Estimated by a model fitted to DFT

According to estimated r2SCAN, interstitial Sn in charge state +2 in YF3 (space group Pnma) (orthorhombic) has a long-range migration barrier of 1.44 eV. At the ML-estimated r2SCAN level, interstitial hydrogen diffusion in In2O3 (space group Ia-3) (bixbyite, charge +1) shows a migration barrier of 0.93 eV. At the ML-r2SCAN level, Nb_Zr–V_Zr pair in ZrN (space group Fm-3m) (rock-salt) shows a migration barrier of 4.49 eV. According to ML-estimated HSE06, Hf atom at an interstitial site carrying total charge +1 in BAs (space group F-43m) (zinc-blende) has a migration barrier of 2.82 eV. At the ML-HSE06 level, interstitial C in the +4 charge state in GeO2 (space group P42/mnm) (rutile) shows a migration energy of 1.33 eV. According to ML-r2SCAN, diffusing As interstitials, q = +5 in garnet Y3Al5O12 has an activation energy for migration of 1.59 eV. At the estimated r2SCAN level, the 0 state of Si on Zn moving with a neighbouring V_Zn in zinc-blende ZnS shows a rate-limiting migration barrier of 2.21 eV. At the estimated HSE06 level, Ta migration by the vacancy mechanism in SiC (space group P63mc) (4H, on Si's site, paired with a vacancy of Si, charge -2) shows a long-range migration barrier of 3.5 eV. According to ML-estimated HSE06, H migration by the interstitial mechanism in SrTiO3 (space group I4/mcm) (tetragonal, charge -1) has a migration barrier of 0.88 eV. According to ML-estimated r2SCAN, S atom at an interstitial site in charge state -2 in WSe2 (space group P63/mmc) (bulk 2H) has a rate-limiting migration barrier of 1.46 eV. According to ML-HSE06, S_int [-2] in fluorite CaF2 has a kinetic barrier to long-range diffusion of 1.58 eV. According to ML-estimated r2SCAN, Ge(i) in charge state +2 in LaAlO3 (space group R-3c) (rhombohedral) has a kinetic barrier to long-range diffusion of 1.52 eV. At the ML-r2SCAN level, vacancy-mediated C_N (V_N partner) in charge state 0 in Si2N2O (orthorhombic) shows a long-range migration barrier of 4.58 eV. At the ML-predicted r2SCAN level, F atom at an interstitial site in Ta (space group Im-3m) (bcc) shows a migration energy of 0.79 eV. According to surrogate HSE06, Pt_int(+1) in Ga2O3 (space group C2/m) (β-phase) has a kinetic barrier to long-range diffusion of 0.68 eV. At the ML-estimated HSE06 level, interstitially diffusing Zr in the +2 charge state in La2O3 (space group P-3m1) (hexagonal) shows a diffusion barrier of 1.67 eV.